| Formula | Theory | Remark | Static dielectric constant |
|---|---|---|---|
| amorphous Hf–Al–Si–La–O (14.4 at.% Hf, 12.9 at.% Al, 6.1 at.% Si, 2.5 at.% La and 64.1 at.% O) | ML-DFT (r2SCAN) | a learned potential made the glass | 12.7 |
| amorphous Si–Ca–La–B–O–N (18.5 at.% Si, 15.7 at.% Ca, 6.9 at.% La, 5.1 at.% B, 19.3 at.% O and 34.4 at.% N) | ML-DFT (r2SCAN) | a learned potential made the glass | 13.8 |
| amorphous Hf–Sr–Ti–O (21.9 at.% Hf, 11.1 at.% Sr, 4.1 at.% Ti and 63 at.% O) | ML-DFT (r2SCAN) | a learned potential made the glass | 16.7 |
| amorphous Si40Co31Zn29 oxide | ML-DFT (r2SCAN) | a learned potential made the glass | 8.2 |
| amorphous Y–Nb–O (31.6 at.% Y, 6 at.% Nb and 62.4 at.% O) | ML-DFT (r2SCAN) | a learned potential made the glass | 20.2 |
| amorphous Al–Si–Sr–O (23.2 at.% Al, 9.8 at.% Si, 6.3 at.% Sr and 60.7 at.% O) | ML-DFT (r2SCAN) | a learned potential made the glass | 7.7 |
| amorphous Hf–Ti–La–Ba–O (14.1 at.% Hf, 7.8 at.% Ti, 7.8 at.% La, 7.4 at.% Ba and 62.9 at.% O) | ML-DFT (r2SCAN) | a learned potential made the glass | 18.7 |
| amorphous GeAsSe (atomic ratio Ge:As:Se = 10:62:28) | ML-DFT (r2SCAN) | a learned potential made the glass | 13.0 |
| amorphous Zr–Hf–Y–O (18 at.% Zr, 9.3 at.% Hf, 7.3 at.% Y and 65.5 at.% O) | ML-DFT (r2SCAN) | a learned potential made the glass | 21.8 |
| amorphous Ge–O–N (35.4 at.% Ge, 52.3 at.% O and 12.3 at.% N) | ML-DFT (r2SCAN) | a learned potential made the glass | 7.40 |
| amorphous Si62B22Ge16 oxynitride with 24% N | ML-DFT (r2SCAN) | a learned potential made the glass | 4.92 |
| amorphous Ni91P9 oxynitride with 39% N | ML-DFT (r2SCAN) | a learned potential made the glass | 14.1 |
| amorphous In–Sn–Ge–O (27.7 at.% In, 6.5 at.% Sn, 3.8 at.% Ge and 62 at.% O) | ML-DFT (r2SCAN) | a learned potential made the glass | 15.3 |
| amorphous Ge30Sb13Te57 | ML-DFT (r2SCAN) | a learned potential made the glass | 38.0 |
| amorphous Mg37Ti35W28 oxide | ML-DFT (r2SCAN) | a learned potential made the glass | 15.9 |
| amorphous Zr69La18Hf13 oxide | ML-DFT (r2SCAN) | a learned potential made the glass | 23.7 |
| amorphous Si66B29Li5 oxynitride with 47% N | ML-DFT (r2SCAN) | a learned potential made the glass | 5.53 |
| amorphous Zr45Hf45Sc10 oxynitride with 18% N | ML-DFT (r2SCAN) | a learned potential made the glass | 23.8 |
| amorphous As<sub>3</sub>Sb<sub>7</sub> | ML-DFT (r2SCAN) | a learned potential made the glass | 35.7 |
| amorphous Si25Ge3Sb4Se68 | ML-DFT (r2SCAN) | a learned potential made the glass | 6.91 |
| amorphous Al–La–Si–O (26.6 at.% Al, 11.5 at.% La, 1.6 at.% Si and 60.3 at.% O) | ML-DFT (r2SCAN) | a learned potential made the glass | 13.2 |
| amorphous Ti41Ga37Hf18Ta4 oxide | ML-DFT (r2SCAN) | a learned potential made the glass | 18.9 |
| amorphous Si50Ti33Zr9Ni8 oxide | ML-DFT (r2SCAN) | a learned potential made the glass | 9.2 |
| amorphous Ta–Zr–Hf–O (15.1 at.% Ta, 13.3 at.% Zr, 2.5 at.% Hf and 69.2 at.% O) | ML-DFT (r2SCAN) | a learned potential made the glass | 20.8 |